These calculated values have been blurred a little, so none is exact

| crystal | space group | system | functional | remark | result |
|---|---|---|---|---|---|
| polar orthorhombic HfO2 | - | Ta substituting for Hf paired with a H atom at an interstitial site | approximate HSE06 | some electrons of Ta_Hf–H_i(-5) may be the host's own; some electrons of Ta_Hf(-4) may be the host's own | binding energy (positive if they attract) (Ta_Hf(-4) + H_i(-1) → Ta_Hf–H_i(-5)) 0.36 eV |
| cubic diamond (C) | - | Ge on the C sublattice as a nearest neighbour of the Be_C substitutional defect | approximate HSE06 | at or just beyond a band edge in HSE06 | +1/0 level relative to the VBM -0.29 eV |
| GeO2 | - | interstitial Hf atom in charge state +2, α-quartz | approximate HSE06 | The program warned of excitonic_instability at the lowest form or on the highest hop, so an electronic state may not be the lowest; At the highest saddle the closed shell isn't the lowest electronic state | migration enthalpy (along [0 0 1]) 3.54 eV |
| wurtzite AlN | - | Zr_Al substitution beside Sc at an Al site | approximate HSE06 | - | binding energy (positive if they attract) (between neutral defects) 0.43 eV |
| rock-salt ZrN | - | F(i) | approximate r2SCAN | - | long-range migration barrier (in all three dimensions) 1.66 eV |
| cubic InP | F-43m | Zn_In-V_In complex | approximate HSE06 | Zn_In–v_In can rearrange into a lower defect; v_In can rearrange into a lower defect | binding energy when E_F lies at the conduction band's bottom -0.85 eV |
| bulk 2H-WS2 | - | interstitial Si atoms [0] | approximate HSE06 | - | energy barrier for diffusion (excluding formation) (within the (0 0 1) plane) 0.83 eV |
| β-Ga2O3 | - | O_i interstitial | approximate HSE06 | - | (+1/0) level measured from the valence band maximum 1.56 eV |
| cubic Y2O3 | Ia-3 | nearest-neighbour pair of a vacant Y site and the Al_Y substitutional defect | approximate HSE06 | the host may rearrange around Al_Y–v_Y(0); the host may rearrange around Al_Y–v_Y(-1) | position of the 0/-1 level above the VBM 1.75 eV |
| 2H-MoS2 | P63/mmc | nearest-neighbour configuration of O on the S sublattice and the P_S substitutional defect | approximate HSE06 | - | equilibrium binding energy at the valence band's top 0.04 eV |
| monoclinic ZrO2 | - | substitutional N on the O site in the first coordination shell of Ta occupying one Zr site | approximate HSE06 | - | pair binding energy at total charge 0 0.4 eV |
| InGaZnO4 | P2/m | tin in place of one indium atom paired with the gallium vacancy, an ordered alloy | approximate HSE06 | the host may rearrange around Sn_In–v_Ga(+1); the host may rearrange around v_Ga(0); v_Ga can rearrange into a lower defect | pair binding energy at total charge +1 0.32 eV |
| silicon | - | complex of a Ge_Si substitution and an iron atom at an interstitial site | approximate HSE06 | - | binding energy in the neutral charge state -0.41 eV |
| α-quartz SiO2 | - | substitutional magnesium on the silicon sublattice next to sulfur at an oxygen site | approximate HSE06 | the host may rearrange around Mg_Si(0) | pair binding energy (Mg_Si(0) + S_O(0) → Mg_Si–S_O(0)) 4.11 eV |
| zinc-blende CdTe | - | Ag on the Cd sublattice immediately neighbouring one H atom in an interstitial position | approximate HSE06 | - | binding energy for Ag_Cd(-1) + H_i(+1) → Ag_Cd–H_i(0) 0.45 eV |
| BN | - | Ge on interstitial sites, q = 0, hexagonal, unpaired electrons: 2 | approximate r2SCAN | - | migration energy (within the (0 0 1) plane) 0.29 eV |
| 4H-SiC | P63mc | substitutional gallium on the silicon sublattice paired with a vacant carbon site | approximate HSE06 | - | stabilization energy of the pair in Ga_Si(-1) + v_C(+2) → Ga_Si–v_C(+1) 2.23 eV |
| Hf0.5Zr0.5O2 in hafnia's polar orthorhombic form, with Hf and Zr in alternate (001) planes | - | Ta substituting for Hf paired with a H atom at an interstitial site | approximate HSE06 | some electrons of Ta_Hf–H_i(-6) may be the host's own; Ta_Hf–H_i(-6) may not be converged; the host may rearrange around Ta_Hf–H_i(-6); Ta_Hf(-5) may not be converged | stabilization energy of the pair in Ta_Hf(-5) + H_i(-1) → Ta_Hf–H_i(-6) 0.05 eV |
| Sc2O3 | Ia-3 | -2 state of Sc-site Ti with an adjacent Sc vacancy, bixbyite | approximate r2SCAN | - | activation energy for migration (in all three dimensions) 2.48 eV |
| hexagonal La2O3 | P-3m1 | carbon replacing a lanthanum atom | approximate HSE06 | C_La can rearrange into a lower defect; the host may rearrange around C_La(+3) | +4/+3 thermodynamic level (from VBM) 0.27 eV |
| θ-Al2O3 | - | Hf_Al substitution beside Hf at an Al site | approximate HSE06 | - | E(+1/0) − E_VBM 5.52 eV |
| β-Si3N4 | - | C substituting for Si beside substitutional C on the Si sublattice | approximate HSE06 | - | charge-conserving binding energy for C_Si(-2) + C_Si(0) → C_Si–C_Si(-2) 1.96 eV |
| MgO | Fm-3m | Ti on Mg's site next to interstitial H | approximate HSE06 | - | energy of the +2/+1 transition above the valence band top 3.49 eV |
| zinc-blende GaAs | F-43m | As_Ga-Te_As pair | approximate HSE06 | - | +1/0 thermodynamic level (from VBM) 1.95 eV |